According to ML-r2SCAN meta-GGA, Y4PtTe (yttrium platinum telluride) (Pnma) has an estimated band gap of 0.0 eV. According to ML-r²SCAN+rVV10, C18H32Br4O4 (P-1) has an estimated band gap of 4.5 eV. At the ML-r2SCAN meta-GGA level, intermetallic Ca2CuIn (P2/m) shows an estimated band gap of 0.0 eV. At the ML-r2SCAN meta-GGA level, CaAg2ZnF8 (calcium silver zinc fluoride) (P-1) shows an estimated band gap of 1.0 eV.